(112̄)-oriented monoclinic LiH₂PO₂ surface (C2/m, no. 12); ML-r²SCAN; valence band maximum below the vacuum level 6.8 eV
Ca₂In/GaSb(110) interface; ML-r²SCAN; interfacial energy per unit area (γ_int) -0.9 J m-2
trigonal Ba₄TiPb₃Si₁₂O₃₆ (P312, no. 149); ML-r²SCAN; r2SCAN electronic dielectric constant 3.2
a-Zr₀.₉Ba₀.₁O₀.₃₂N₁.₀₆; ML-r2SCAN+rVV10 (remark: a learned potential made the glass); Young's modulus (Y) 129 GPa
Heusler Co₂FeGa(100)/pyrochlore La₂Zr₂O₇(110); ML-r2SCAN+rVV10 with HSE06 band edges (remark: this method failed a lab check); n-type barrier height 1.9 eV
trigonal AgGaAs₂S₆ (P3̄1c, no. 163); ML-HSE06+D3; ΔHf -0.3 eV/atom
amorphous Y56Si20Mg13Ti11 oxide; ML-r²SCAN (remark: a learned potential made the glass); ΔEf -3.4 eV/atom
(110)-oriented tetragonal Nb₄RuSb₂ surface (I4/mcm, no. 140); ML-r²SCAN; work function Φ 4.6 eV
a-ZnO–Ga₂O₃–In₂O₃–TeO₂ (47.6 mol% ZnO, 23.1 mol% Ga₂O₃, 16.8 mol% In₂O₃, 12.6 mol% TeO₂); ML-r2SCAN+rVV10 (remark: a learned potential made the glass); energy of formation -1.8 eV/atom
(101̄7)-oriented rhombohedral Pd₂Li₅Mo₂N₆ surface (R3m, no. 160); ML-RPBE; adsorption energy of atomic hydrogen at the GGA-RPBE level -0.6 eV
Zn₀.₃₁₂₅Cd₀.₆₈₇₅S₀.₆₈₇₅Te₀.₃₁₂₅/In₀.₆₈₇₅Al₀.₃₁₂₅As₀.₆₂₅P₀.₃₇₅ interface on a (001) InAs substrate; ML-HSE06 + spin-orbit coupling (remark: this method failed a lab check); CBM of In₀.₆₈₇₅Al₀.₃₁₂₅As₀.₆₂₅P₀.₃₇₅ relative to Zn₀.₃₁₂₅Cd₀.₆₈₇₅S₀.₆₈₇₅Te₀.₃₁₂₅ 0.0 eV
LaSe/AlAs(001) interface; ML-r2SCAN with HSE06 band edges (remark: this method failed a lab check); n-type barrier height 1.0 eV
TmCuO2 (P63/mmc); ML-HSE; ΔHf -2.6 eV/atom
P21/c Mg3P2O8(011) on Fm-3m PbTe(100); ML-r2SCAN+rVV10 with HSE06 band edges; VBM of Mg₃P₂O₈ relative to PbTe -4.2 eV
cubic Si(110)/monoclinic TaON(111̄) heterojunction; ML-r2SCAN+rVV10 with HSE06 band edges; VBM of Si relative to TaON 2.2 eV
(213̄1)-oriented hexagonal PdMn₃ surface (P6₃/mmc, no. 194); ML-r²SCAN; work function Φ 4.2 eV
bcc Na(110)/tetragonal BaSe₃(101); ML-r2SCAN+rVV10 with HSE06 band edges (remark: this method failed a lab check); n-type barrier height 0.4 eV
Al₀.₄₃₇₅In₀.₅₆₂₅P/GaP₀.₈₁₂₅As₀.₁₈₇₅ interface on a (110) GaAs substrate; ML-HSE06 + spin-orbit coupling (remark: this method failed a lab check); CBM of GaAs₀.₁₈₇₅P₀.₈₁₂₅ relative to In₀.₅₆₂₅Al₀.₄₃₇₅P 0.0 eV
InP/Al0.6875Ga0.3125Sb on InAs(110); ML-HSE06 + spin-orbit coupling (remark: this method failed a lab check); VBM of InP relative to Al₀.₆₈₇₅Ga₀.₃₁₂₅Sb -0.7 eV
BaSr2Al2Sb4 (C2/m), (100) surface; an ML model of the study of adsorption in HSE06+D4 (starting from r2SCAN's structures); E_ads(C) from HSE06+D4 4.1 eV
SrSn0.5Ti0.5O3/K0.5Na0.5NbO3 on KTaO3(001); an ML model of a dielectric-dependent hybrid + spin-orbit coupling (remark: this method failed a lab check); CBM of K₀.₅Na₀.₅NbO₃ relative to SrSn₀.₅Ti₀.₅O₃ -1.9 eV
orthorhombic ScAsTe (Pnma, no. 62); ML-r²SCAN; ΔHf -1.1 eV/atom
a-La₂O₃–SiO₂ (61.3 mol% La₂O₃, 38.7 mol% SiO₂); ML-HSE (remark: a learned potential made the glass); predicted bandgap with tail states 5.2 eV
monoclinic La₅Zn (C2/m, no. 12); ML-r²SCAN; predicted band-gap energy 0.0 eV